Compound  Symmetry  Case  Functional  Remark  Result
cubic In₅AgS₈  F4̄3m  Cl replacing S (Cl(S))  ML-r²SCAN with HSE06 band edges  further charges may be stable  transition level ε(0/+1) measured from the VBM 0.90 eV
Al(110) deposited on ScF₃(110)  -  -  ML-r²SCAN+rVV10 with HSE06 band edges  this method failed a lab check  φBn 1.64 eV
monoclinic MnSb₂S₄  C2/m  neutral Mn vacancy (V(Mn)), μ_Mn at the Mn-rich limit  ML-r²SCAN+rVV10  -  ΔEf 2.54 eV
rhombohedral InAg₂Sr₄  R3̄m  -  ML-r²SCAN  -  predicted band-gap energy 0.00 eV
monoclinic CoCl₂·2H₂O  C2/m  -  ML-r²SCAN+U  -  B0 26.4 GPa
a-La₀.₈₃Zr₀.₁₂Sc₀.₀₅O₁.₅₆  -  -  ML-r²SCAN+rVV10  a learned potential made the glass  dens. 6.06 g/cc
cubic WTiSr₂O₆  Fm3̄m  -  ML-HSE  -  predicted band-gap energy 0.00 eV
rhombohedral MoTi₄C₅  R3̄m  -  ML-r²SCAN  -  resistivity ρ at 300 K 41.2 μΩ-cm